compound & symmetry & system & functional & remark & result \\
\hline
aluminum & - & dilute-limit Ru incorporation & ML-r²SCAN & - & solution energy referenced to the solute's elemental chemical potential -1.8 eV \\
PbNaB$_5$O$_9$ & P2$_1$/c, monoclinic & Zr$_\text{Pb}$ center & ML-HSE06 & further charges may be stable & (1+/0) charge transition level above the VBM 4.5 eV \\
Sn$_2$BaMgP$_4$ & I$\bar{4}$, tetragonal & Va$_\text{P}$ center & ML-r2SCAN with HSE06 band edges & further charges may be stable & (0/1−) charge transition level above the VBM 0.9 eV \\
PtMgBa$_3$S$_6$ & C2/c, monoclinic & - & ML-r²SCAN & - & m$_e$* 1.6 m0 \\
GaInCuAgTe$_4$ & I$\bar{4}$, tetragonal & Cr$_\text{In}$ center & ML-HSE06 & further charges may be stable & (1+/0) charge transition level above the VBM 0.0 eV \\
Ga$_3$Ag$_2$Y(11$\bar{3}$) surface & C2/m, monoclinic & - & an ML model of the study of adsorption in HSE06 (starting from r2SCAN's structures) & - & OH adsorption energy (HSE06) -1.0 eV \\
cubic BaF$_2$(110)/orthorhombic Sc$_2$Te$_3$(001) & - & - & ML-r2SCAN+rVV10 & this method failed a lab check & ideal work of separation (W$_{sep}$) 0.7 J/m² \\
Si0.125Ge0.875/AlAs on GaAs(001) & - & - & ML-HSE06 + spin-orbit coupling & this method failed a lab check & E$_v$(first layer) - E$_v$(second layer) 1.2 eV \\
Ru$_2$B$_3$/Ga$_2$AsP(001) contact & - & - & ML-r2SCAN with HSE06 band edges & this method failed a lab check & Schottky barrier Φ$_n$ 1.0 eV \\
Hg0.6875Zn0.1875Cd0.125S0.0625Te0.9375/Hg0.375Cd0.625Se0.5625Te0.4375 on CdTe(110) & - & - & ML-HSE06 + spin-orbit coupling & this method failed a lab check & E$_c$(second layer) - E$_c$(first layer) -0.1 eV \\
amorphous (SiO$_2$)$_{0.71}$(Lu$_2$O$_3$)$_{0.245}$(Al$_2$O$_3$)$_{0.045}$ & - & - & ML-r2SCAN+rVV10 & a learned potential made the glass & Young modulus 87 GPa \\
VNi$_2$/β-Ga$_2$O$_3$(100) contact & - & - & ML-r2SCAN with HSE06 band edges & this method failed a lab check & Schottky barrier Φ$_n$ 0.3 eV \\
amorphous (Al$_2$O$_3$)$_{0.321}$(SiO$_2$)$_{0.507}$(B$_2$O$_3$)$_{0.172}$ & - & - & ML-r2SCAN+rVV10 & a learned potential made the glass & formation energy -2.9 eV atom⁻¹ \\
GaNaOSe & Pmc2$_1$, orthorhombic & - & ML-r2SCAN+rVV10 & - & ΔE$_f$ -1.5 eV atom⁻¹ \\
non-crystalline LaZrSiO$_x$N$_y$ (La:Zr:Si = 66:20:14, O:N = 82:18) & - & - & ML-r2SCAN+rVV10 & a learned potential made the glass & formation energy -3.2 eV atom⁻¹ \\
amorphous Hf$_{0.65}$Ti$_{0.2}$Zr$_{0.15}$O$_{1.195}$N$_{0.537}$ & - & - & ML-r2SCAN+rVV10 & a learned potential made the glass & Young modulus 158 GPa \\